These calculated values have been blurred a little, so none is exact

beta-Ga2O3 (C2/m), Be on Ga's site next to a vacancy of O by approximate HSE06 → ε(+1/-1) referenced to the valence band edge 3.43 eV
monoclinic HfO2 (P21/c), Ba on Hf's site next to W on Hf's site by approximate HSE06 (remark: the host may rearrange around Ba_Hf–W_Hf(+2); the host may rearrange around Ba_Hf–W_Hf(+3)) → location of ε(+3/+2) above the valence band edge 0.11 eV
alpha-Al2O3, C on Al's site next to a vacancy of O by approximate HSE06 (remark: C_Al–v_O(-2) can rearrange into a lower defect; C_Al–v_O(-4) can rearrange into a lower defect; C_Al–v_O(-4) may not be converged; C_Al–v_O can rearrange into a lower defect; the host may rearrange around C_Al–v_O(-4)) → location of ε(-2/-4) above the valence band edge 6.61 eV
wurtzite GaN, C on Ga's site next to Sc on Ga's site by approximate HSE06 → +2/+1 thermodynamic level below the CBM 2.55 eV